Predictions of a model fitted to DFT for known or invented materials (not simulated directly).

We ran ML-DFT-r2SCAN on Al17In2 (space group Pna21, orthorhombic) and found that its lowest plasmon energy is 14.9 eV.
We ran ML-DFT-r2SCAN on Rh3Hf2Sr (space group P4/mmm, tetragonal) and found that its lowest plasmon energy is 11.6 eV.
When MgAg4Au5 (space group R-3m) is calculated with ML-DFT-r2SCAN, the lowest plasmon energy is 13.7 eV.
We ran ML-DFT-r2SCAN on MgNi2Ca (space group Im-3m, cubic) and found that its lowest plasmon energy is 10.5 eV.
When YCaTe (space group P3m1) is calculated with ML-DFT-r2SCAN, the lowest plasmon energy is 12.2 eV.
When Sc3Ir2In3 (space group C2/m) is calculated with ML-DFT-r2SCAN, the lowest plasmon energy is 13.1 eV.
When Ba2Si5Al3 (space group P-4m2, tetragonal) is calculated with ML-DFT-r2SCAN, the lowest plasmon energy is 13.0 eV.
We ran ML-DFT-r2SCAN on Ru5Zn10Ti3Zr6 (space group R-3m, rhombohedral) and found that its lowest plasmon energy is 14.9 eV.